Estimated by a model fitted to DFT

Task: estimate the ML-predicted r2SCAN+rVV10 result for Fm-3m Ni(100) on Fd-3m Ge(110) (remark: this method failed a lab check: work of separation).
Answer: interfacial work of separation 3.55 J m⁻²

Q: What does ML-predicted r2SCAN+rVV10 give for cubic LaCd (100) on top of rutile RuO2 (110)?
A: The interfacial work of separation is 4.55 J m⁻².

Task: estimate the ML-predicted r2SCAN+rVV10 result for fcc Pd (110) on top of loellingite FeAs2 (010) (remark: this method failed a lab check: work of separation).
Answer: interfacial work of separation 3.35 J m⁻²

Q: What does ML-predicted r2SCAN+rVV10 give for monoclinic ZnWO4 (110) on top of chalcopyrite CaGeN2 (100)?
A: The interfacial work of separation is 2.72 J m⁻².

Task: estimate the ML-predicted r2SCAN+rVV10 result for antifluorite Ir2P (110) on top of orthorhombic CoGe2 (110).
Answer: interfacial work of separation 3.42 J m⁻²

Q: What does ML-predicted r2SCAN+rVV10 give for hexagonal Ta2GaC (0001) on top of tetragonal ZrAl3 (101)?
A: The interfacial work of separation is 4 J m⁻².

Q: What does ML-predicted r2SCAN+rVV10 give for cubic YB12 (111) on top of trigonal MgCl2 (0001) (remark: this method failed a lab check: work of separation)?
A: The interfacial work of separation is 0.19 J m⁻².

Q: What does ML-predicted r2SCAN+rVV10 give for Pm-3m LaSn3(111) on P-3m1 AgScSe2(10-10) (remark: this method failed a lab check: work of separation)?
A: The interfacial work of separation is 0.97 J m⁻².

Task: estimate the ML-predicted r2SCAN+rVV10 result for cubic ZrIr3 (111) on top of cubic VN (100).
Answer: interfacial work of separation 2.88 J m⁻²

Q: What does ML-predicted r2SCAN+rVV10 give for P6222 TaGe2(0001) on I41/a SrAu2O4(110) (remark: this method failed a lab check: work of separation)?
A: The interfacial work of separation is 3.36 J m⁻².

Q: What does ML-predicted r2SCAN+rVV10 give for tetragonal ZrAl3 (001) on top of α-Al (110)?
A: The interfacial work of separation is 2.15 J m⁻².

Q: What does ML-predicted r2SCAN+rVV10 give for orthorhombic CoB (110) on top of tetragonal Cu2CdSnS4 (001) (remark: this method failed a lab check: work of separation)?
A: The interfacial work of separation is 1.46 J m⁻².

Task: estimate the ML-predicted r2SCAN+rVV10 result for C15 LuIr2 (111) on top of tetragonal GeO2 (101) (remark: this method failed a lab check: work of separation).
Answer: interfacial work of separation 3.54 J m⁻²

Q: What does ML-predicted r2SCAN+rVV10 give for trigonal Mg4Ta2O9 (0001) on top of hexagonal BeO (0001)A?
A: The interfacial work of separation is 2.66 J m⁻².

Task: estimate the ML-predicted r2SCAN+rVV10 result for P63/mmc Zr2InN(0001) on P-62m Pt2Ge(11-21).
Answer: interfacial work of separation 4.73 J m⁻²

Q: What does ML-predicted r2SCAN+rVV10 give for tetragonal CoPt (100) on top of cubic NbRuSb (110) (remark: this method failed a lab check: work of separation)?
A: The interfacial work of separation is 3.64 J m⁻².